Rough figures, taken from calculations and perturbed at random.

The entry for Ge on Zr's site next to La on Zr's site in monoclinic ZrO2 (P21/c) records the approximate hybrid DFT (HSE06) binding energy (positive if they attract) (between neutral defects) as about 1.1 eV.
The approximate hybrid DFT (HSE06) data give the binding energy (positive if they attract) (between neutral defects) for S(O)–La(Hf) in monoclinic hafnium oxide (P2₁/c) (remark: a level of La_Hf–S_O may be missing) as about 1.45 eV.
With approximate hybrid DFT (HSE06), the binding energy (positive if they attract) (between neutral defects) for Re(W)–C(S) in 2H-tungsten disulfide (P6₃/mmc) (remark: the donor level of Re_W is probably too deep) is 1.1 eV.
With approximate hybrid DFT (HSE06), the binding energy (positive if they attract) (between neutral defects) for Hᵢ–Hᵢ in α-beryllium oxide is 3.50 eV.
In the case of As on N's site next to interstitial H in wurtzite GaN (P63mc), the binding energy (positive if they attract) (between neutral defects) from approximate hybrid DFT (HSE06) is about 0.35 eV.
For the binding energy (positive if they attract) (between neutral defects) for Si(Ga)–Si(Ga) in gallium arsenide (GaAs), the approximate hybrid DFT (HSE06) value is -0.18 eV.
Method: approximate hybrid DFT (HSE06); property: binding energy (positive if they attract) (between neutral defects); structure: Fᵢ–Li(Zn) in IGZO (InGaZnO₄) (P2/m, ordered alloy) (remark: Li_Zn–F_i(0) can rearrange into a lower defect; Li_Zn–F_i can rearrange into a lower defect; F_i can rearrange into a lower defect); value: 0.74 eV.
In approximate hybrid DFT (HSE06), the binding energy (positive if they attract) (between neutral defects) associated with P(N)–F(N) in gallium nitride (GaN) is 1.31 eV.
The entry for Hᵢ–N(Ge) in germanium (Ge) records the approximate hybrid DFT (HSE06) binding energy (positive if they attract) (between neutral defects) as 2.81 eV.
Going by approximate hybrid DFT (HSE06), the binding energy (positive if they attract) (between neutral defects) for Zn(Ga)–Cl(O) in β-gallium oxide (C2/m) should be 4.21 eV.
This section concerns C(As)–Be(B) in zinc-blende boron arsenide (remark: Be_B–C_As(0) may not be converged), whose binding energy (positive if they attract) (between neutral defects) in approximate hybrid DFT (HSE06) is about 1.03 eV.
For Hᵢ–Zn(Ga) in gallium phosphide (GaP), approximate hybrid DFT (HSE06) gives the binding energy (positive if they attract) (between neutral defects) as 2.9 eV.
The approximate hybrid DFT (HSE06) prediction for the binding energy (positive if they attract) (between neutral defects) of V(F)–Y(Ca) in calcium fluoride (CaF₂) (Fm3̄m) is 1.74 eV.
The binding energy (positive if they attract) (between neutral defects) that approximate hybrid DFT (HSE06) assigns to Sc(Hf)–Ga(Hf) in ordered Hf₀.₅Zr₀.₅O₂ (Pc, ordered alloy) (remark: the host may rearrange around Ga_Hf–Sc_Hf(0)) is about 1.6 eV.
